Machine-learning estimates for materials that may not exist:

* O9 V4 Zn2 [P-1]: ML-HSE electronic permittivity 5.81
* Ca1 Nd1 O1 Sb1 [P4/nmm]: ML-HSE electronic permittivity 8.7